Estimates from a network trained on simulations for materials that may not exist (not simulated directly)

Formula	Method	Remark	φ_Bn [eV]
ML bismuth oxychloride contacted by gold (100)	ML-r²SCAN+rVV10 with HSE06 band edges	this method failed a lab check	0.00